Output of a DFT surrogate for real and hypothetical materials.

* rhombohedral beryllium scandium phosphide Be₃Sc₂P₄ in R3̄m, No. 166: ML-r²SCAN formation energy from the elements -0.87 eV/atom